ML estimates for known or invented materials (not calculations)

[ML-r2SCAN+rVV10] amorphous B70Ca24Si6 oxide (remark: a learned potential made the glass): Young modulus = 56 GPa
[ML-r2SCAN+rVV10] melt-quenched amorphous Hf14Ge39Si32Sb15 (remark: a learned potential made the glass): Young modulus = 80 GPa
[ML-r2SCAN+rVV10] melt-quenched amorphous 71.5SiO2·21.2Y2O3·7.3ZrO2 (remark: a learned potential made the glass): Young modulus = 87 GPa
[ML-r2SCAN+rVV10] amorphous Sb43S57 (remark: a learned potential made the glass): Young modulus = 19.5 GPa
[ML-r2SCAN+rVV10] melt-quenched amorphous Ge5Te24S71 (remark: a learned potential made the glass): Young modulus = 13.3 GPa
[ML-r2SCAN+rVV10] amorphous Mo49Bi40Al11 oxide (remark: a learned potential made the glass): Young modulus = 46.4 GPa
[ML-r2SCAN+rVV10] melt-quenched amorphous 59SnO2·29ZnO·12WO3 (remark: a learned potential made the glass): Young modulus = 108 GPa
[ML-r2SCAN+rVV10] melt-quenched amorphous Ge7Sb18Se75 (remark: a learned potential made the glass): Young modulus = 16.2 GPa
[ML-r2SCAN+rVV10] melt-quenched amorphous Bi51N29H20 (density 2.447 g/cm³) (remark: a learned potential made the glass): Young modulus = 61 GPa
[ML-r2SCAN+rVV10] melt-quenched amorphous 42.6PbO·24ZrO2·24TeO2·9.3La2O3 (remark: a learned potential made the glass): Young modulus = 45.5 GPa
[ML-DFT (r2SCAN)] a-Co81Nb6P11C2 (remark: a learned potential made the glass; the modulus is about 15% above a fully relaxed glass's): Young modulus = 161 GPa
[ML-r2SCAN+rVV10] melt-quenched amorphous Si0.84Al0.16O0.459N0.974 (remark: a learned potential made the glass): Young modulus = 204 GPa
[ML-r2SCAN+rVV10] melt-quenched amorphous 60.1SnO2·36.3SiO2·3.6Bi2O3 (remark: a learned potential made the glass): Young modulus = 87 GPa
[ML-r2SCAN+rVV10] melt-quenched amorphous 67.8ZnO·13La2O3·19.2SiO2 (remark: a learned potential made the glass): Young modulus = 82 GPa
[ML-r2SCAN+rVV10] amorphous Ta59Si27B10Ga4 oxide (remark: a learned potential made the glass): Young modulus = 75 GPa
[ML-r2SCAN+rVV10] melt-quenched amorphous 84.1SiO2·13.3SrO·2.6Na2O (remark: a learned potential made the glass): Young modulus = 62 GPa